Within ML-DFT-r2SCAN, the (10-10) surface of Dy6NiTe2 [P-62m] is found to have an electron work function of 3.10 eV.